At the ML-r2SCAN level, Y₉Sc₃SiGe₂Te₁₂ (P2/c) shows an E_form of -1.49 eV/atom.

At the ML-r2SCAN level, Hf₃Zr₂Sb₉Pd₈ (I4/m) shows a compression modulus of 108 GPa.